sulfur in platinum at 800 K; ML-r²SCAN; free energy of segregation to grain boundaries -1.2 eV